Machine-learning estimates, not calculations

monoclinic HfO2 in P21/c, Mg on Hf's site next to interstitial vanadium (V, which isn't a vacancy)
functional: ML-predicted DFT-HSE06
binding energy of the complex (Mg_Hf′′ + vanadium_i^••• → (Mg_Hf-vanadium_i)^•, isolated defects minus complex): 2.57 eV

4H-SiC in P63mc, extra, interstitial K atom beside Be substituting for C
functional: ML-estimated HSE06
binding energy for Be_C(-1) + K_i(+1) → Be_C–K_i(0): 1.18 eV